Estimated by a model fitted to DFT

Formula	Space group	System	Method	Remark	Thermodynamic charge transition level (+2/0) from the valence band [eV]
β-Si3N4	P63/m	O-on-N substitution next to an extra Li atom between lattice sites	ML-HSE06	shallow levels aren't counted	2.75